Machine-learning estimates, not calculations

With ML-estimated HSE06, we obtain for substitutional Ta on the Hf site paired with P at a site normally held by O at nearest-neighbour distance in polar orthorhombic HfO2 (remark: shallow levels aren't counted) a E(+6/+4) − E_VBM of 1.83 eV.

Calculations on one Mn atom in an interstitial position and Te on the O sublattice on neighbouring sites in θ-Al2O3 with estimated HSE06 (remark: shallow levels aren't counted) yield a +3/+2 ionization level above the VBM of 1.35 eV.

Calculations on the nearest-neighbour configuration of interstitial Cl and N on the C sublattice in 4H-SiC with ML-predicted HSE06 (remark: shallow levels aren't counted) yield a transition level above valence band (+2/0) of 1.69 eV.